Estimates for ideal, clean interfaces

Calculations on the Pm-3m NdZn (110)/P2₁/c Mg₃P₂O₈ (011) interface with ML-r2SCAN+rVV10 (remark: this method failed a lab check: work of separation) yield a work of separation of 0.94 J/m². Calculations on P4/nmm ZrS(001) on I41/amd Zr9S2(001) with ML-r2SCAN+rVV10 yield a work of separation of 1.88 J/m². With ML-r2SCAN+rVV10, we obtain for Fe (110) in contact with rock salt-type CaO (110) (remark: this method failed a lab check: a work of adhesion's change between two substrates) a work of separation of 1.78 J/m². Calculations on the Im-3m Nb (110)/I222 Ag₂BaSnS₄ (100) interface with ML-r2SCAN+rVV10 (remark: this method failed a lab check: work of separation) yield a work of separation of 2.59 J/m². Calculations on Pm-3m YPt3(100) on F-43m ZnSe(100) with ML-r2SCAN+rVV10 (remark: this method failed a lab check: work of separation) yield a work of separation of 2.21 J/m². With ML-r2SCAN+rVV10, we obtain for In (101) in contact with orthorhombic perovskite-type NaTaO₃ (010) (remark: this method failed a lab check: a work of adhesion's change between two substrates) a work of separation of 0.51 J/m². With ML-r2SCAN+rVV10, we obtain for the I4/mcm W₅Si₃ (110)/Pm-3m Ca₃PN (110) interface (remark: this method failed a lab check: work of separation) a work of separation of 2.03 J/m². With ML-r2SCAN+rVV10, we obtain for the Pm-3m SrMg (110)/P6₂22 TaGe₂ (0001) interface a work of separation of 1.89 J/m².